Estimated by a model fitted to DFT

| Formula | Method | Work of separation [J/m²] |
|---|---|---|
| hexagonal MoS2(0001)/SnSe(100) [Pnma] junction | ML-estimated r2SCAN+rVV10 | 0.36 |